Machine-learning estimates, not calculations

surrogate HSE06 run on monoclinic hafnium dioxide [#14], v_Hf-La_Hf complex finished: binding energy (positive if they attract) (La_Hf(-1) + v_Hf(-4) → La_Hf–v_Hf(-5)) = -0.21 eV
surrogate HSE06 run on 4H-silicon carbide [#186], Cr_i-Al_C complex finished: binding energy (positive if they attract) (Fermi level at the conduction band's bottom) = 0.37 eV